ML estimates for possibly hypothetical materials:

Compound & Functional & Remark & Electron barrier from the first layer into the second [eV] \\
\hline
β-Al0.75Ga1.25O3/β-Al1.5In0.25Ga0.25O3 on β-In0.25Ga1.75O3(010) & an ML model of a dielectric-dependent hybrid with spin–orbit coupling & this method failed a lab check & 0.2 \\
β-Al0.75In0.25GaO3/β-AlGaO3 on β-Al0.75Ga1.25O3(001) & an ML model of a dielectric-dependent hybrid with spin–orbit coupling & this method failed a lab check & 0.5 \\
KSbO$_3$/BaSnO$_3$ heterojunction, pseudomorphic on Ba$_{0.5}$Pb$_{0.5}$TiO$_3$(001) & an ML model of a dielectric-dependent hybrid with spin–orbit coupling & this method failed a lab check & 2.1 \\
β-Al$_{0.75}$In$_{0.25}$GaO$_3$/β-Al$_{0.5}$Ga$_{1.5}$O$_3$ heterojunction, pseudomorphic on β-Al$_{1.5}$Ga$_{0.5}$O$_3$(010) & an ML model of a dielectric-dependent hybrid with spin–orbit coupling & this method failed a lab check & 0.0 \\
K0.5Ag0.5NbO3/Ba0.5Sr0.5GeO3 on Sr0.5Pb0.5Hf0.75Sn0.25O3(001) & an ML model of a dielectric-dependent hybrid with spin–orbit coupling & this method failed a lab check & -1.2 \\
PbSnO3/BaZr0.25Ti0.75O3 on PbZr0.5Hf0.5O3(001) & an ML model of a dielectric-dependent hybrid with spin–orbit coupling & this method failed a lab check & -0.1 \\
β-Al$_{1.25}$In$_{0.5}$Ga$_{0.25}$O$_3$/β-Al$_{0.75}$Ga$_{1.25}$O$_3$ heterojunction, pseudomorphic on β-In$_{0.25}$Ga$_{1.75}$O$_3$(010) & an ML model of a dielectric-dependent hybrid with spin–orbit coupling & this method failed a lab check & 0.3 \\
NaNbO$_3$/NaNb$_{0.75}$Sb$_{0.25}$O$_3$ heterojunction, pseudomorphic on La$_{0.5}$Y$_{0.5}$AlO$_3$(001) & an ML model of a dielectric-dependent hybrid with spin–orbit coupling & this method failed a lab check & 0.2 \\
BaHf$_{0.25}$Ti$_{0.75}$O$_3$/BiIn$_{0.5}$Y$_{0.5}$O$_3$ heterojunction, pseudomorphic on BaSnO$_3$(001) & an ML model of a dielectric-dependent hybrid with spin–orbit coupling & this method failed a lab check & 1.2 \\
PbHfO$_3$/CaHfO$_3$ heterojunction, pseudomorphic on LSAT(001) & an ML model of a dielectric-dependent hybrid with spin–orbit coupling & this method failed a lab check & 2.5 \\
β-AlIn$_{0.5}$Ga$_{0.5}$O$_3$/β-Al$_{0.25}$In$_{0.5}$Ga$_{1.25}$O$_3$ heterojunction, pseudomorphic on β-Al$_{0.25}$Ga$_{1.75}$O$_3$(010) & an ML model of a dielectric-dependent hybrid with spin–orbit coupling & this method failed a lab check & -0.3 \\
β-Al$_{0.5}$Ga$_{1.5}$O$_3$/β-Al$_{1.25}$In$_{0.25}$Ga$_{0.5}$O$_3$ heterojunction, pseudomorphic on β-AlGaO$_3$(001) & an ML model of a dielectric-dependent hybrid with spin–orbit coupling & this method failed a lab check & 0.2 \\